At the ML-r2SCAN+rVV10 with HSE06 band edges level, P6<sub>3</sub>/mmc Mg(10-11) deposited on Fm-3m PbSe(100) (remark: this method failed a lab check) shows a barrier height Φ<sub>Bn</sub> of -0.38 eV. According to ML-r2SCAN+rVV10 with HSE06 band edges, P2<sub>1</sub>/m NbSe<sub>3</sub>(001) deposited on R-3c RhF<sub>3</sub>(01-12) (remark: this method failed a lab check) has a barrier height Φ<sub>Bn</sub> of 1.34 eV. At the ML-r2SCAN+rVV10 with HSE06 band edges level, I4/mmm In(101) deposited on R-3 CaPtF<sub>6</sub>(11-20) (remark: this method failed a lab check) shows a barrier height Φ<sub>Bn</sub> of 1.05 eV. At the ML-r2SCAN+rVV10 with HSE06 band edges level, Fd-3m LiZn(111) deposited on P4<sub>2</sub>/mnm ZnF<sub>2</sub>(101) (remark: this method failed a lab check) shows a barrier height Φ<sub>Bn</sub> of 0.77 eV. At the ML-r2SCAN+rVV10 with HSE06 band edges level, I4/mcm TiSb<sub>2</sub>(101) deposited on I4/mmm CaO<sub>2</sub>(001) (remark: this method failed a lab check) shows a barrier height Φ<sub>Bn</sub> of 3.08 eV. At the ML-r2SCAN+rVV10 with HSE06 band edges level, P6<sub>3</sub>mc MoN(10-10) deposited on Pnma CaTiO<sub>3</sub>(100) (remark: this method failed a lab check) shows a barrier height Φ<sub>Bn</sub> of 0.23 eV. At the ML-r2SCAN+rVV10 with HSE06 band edges level, Pnma Ni<sub>2</sub>Ge(001) deposited on Fm-3m CaF<sub>2</sub>(111), coincidence cell 3 (remark: this method failed a lab check) shows a barrier height Φ<sub>Bn</sub> of 3.56 eV. According to ML-r2SCAN+rVV10 with HSE06 band edges, P-42<sub>1</sub>c Pd<sub>4</sub>S(100) deposited on Fm-3m BaS(100), coincidence cell 2 (remark: this method failed a lab check) has a barrier height Φ<sub>Bn</sub> of 1.10 eV. At the ML-r2SCAN+rVV10 with HSE06 band edges level, Fm-3m Co<sub>2</sub>FeGa(110) deposited on Pnma GeSe(100) (remark: this method failed a lab check) shows a barrier height Φ<sub>Bn</sub> of 0.46 eV. According to ML-r2SCAN+rVV10 with HSE06 band edges, Pm-3m RuAl(110) deposited on Cmcm NaAlF<sub>4</sub>(010) (remark: this method failed a lab check) has a barrier height Φ<sub>Bn</sub> of 3.35 eV. According to ML-r2SCAN+rVV10 with HSE06 band edges, R3m NiS(10-11) deposited on Fd-3m Mg<sub>2</sub>GeO<sub>4</sub>(111) (remark: this method failed a lab check) has a barrier height Φ<sub>Bn</sub> of 1.75 eV. According to ML-r2SCAN+rVV10 with HSE06 band edges, P6<sub>3</sub>/mmc Ti<sub>2</sub>AlN(0001) deposited on C2/m Lu<sub>2</sub>Si<sub>2</sub>O<sub>7</sub>(110) (remark: this method failed a lab check) has a barrier height Φ<sub>Bn</sub> of 1.29 eV. According to ML-r2SCAN+rVV10 with HSE06 band edges, I41/amd Mo2N(101) on Pna21 MgGeN2(100) (remark: this method failed a lab check) has a barrier height Φ<sub>Bn</sub> of 1.74 eV. At the ML-r2SCAN+rVV10 with HSE06 band edges level, I4/mmm In(001) on Cmc21 Bi2SiO5(110) (remark: this method failed a lab check) shows a barrier height Φ<sub>Bn</sub> of 0.86 eV. At the ML-r2SCAN+rVV10 with HSE06 band edges level, Fm-3m TaC(100) deposited on R-3m B<sub>6</sub>O(0001) (remark: this method failed a lab check) shows a barrier height Φ<sub>Bn</sub> of 0.46 eV. According to ML-r2SCAN+rVV10 with HSE06 band edges, P4/nmm ZrSiS(001) on P63mc GaN(11-20), fit 2 (remark: this method failed a lab check) has a barrier height Φ<sub>Bn</sub> of 1.29 eV. According to ML-r2SCAN+rVV10 with HSE06 band edges, Fm-3m Al(100) deposited on Pnma LaGaO<sub>3</sub>(110) (remark: this method failed a lab check) has a barrier height Φ<sub>Bn</sub> of 1.54 eV. According to ML-r2SCAN+rVV10 with HSE06 band edges, P2<sub>1</sub>2<sub>1</sub>2 Pd<sub>7</sub>Se<sub>4</sub>(010) deposited on I4/mmm Ba<sub>2</sub>ZrS<sub>4</sub>(001) (remark: this method failed a lab check) has a barrier height Φ<sub>Bn</sub> of -0.10 eV. According to ML-r2SCAN+rVV10 with HSE06 band edges, P6<sub>2</sub>22 NbSi<sub>2</sub>(10-10) deposited on Ima2 Sr<sub>2</sub>In<sub>2</sub>O<sub>5</sub>(100), coincidence cell 2 (remark: this method failed a lab check) has a barrier height Φ<sub>Bn</sub> of 0.32 eV. At the ML-r2SCAN+rVV10 with HSE06 band edges level, Fm-3m Au(111) deposited on R-3m Ge<sub>4</sub>As<sub>2</sub>Te<sub>7</sub>(0001) (remark: this method failed a lab check) shows a barrier height Φ<sub>Bn</sub> of 0.12 eV. According to ML-r2SCAN+rVV10 with HSE06 band edges, Fm-3m GdSb(100) deposited on I4/mmm Ba<sub>2</sub>HfS<sub>4</sub>(001) (remark: this method failed a lab check; 4f levels left out) has a barrier height Φ<sub>Bn</sub> of -0.31 eV. At the ML-r2SCAN+rVV10 with HSE06 band edges level, I4/mcm Pt<sub>3</sub>Ge(101) deposited on Fm-3m MgO(100), coincidence cell 2 (remark: this method failed a lab check) shows a barrier height Φ<sub>Bn</sub> of 3.84 eV. According to ML-r2SCAN+rVV10 with HSE06 band edges, P6<sub>3</sub>/mmc Be(0001) deposited on Fm-3m TbN(100) (remark: this method failed a lab check; 4f levels left out) has a barrier height Φ<sub>Bn</sub> of -0.02 eV. According to ML-r2SCAN+rVV10 with HSE06 band edges, Pmmn RuB<sub>2</sub>(110) deposited on F-43m ZnS(110) (remark: this method failed a lab check) has a barrier height Φ<sub>Bn</sub> of 1.12 eV.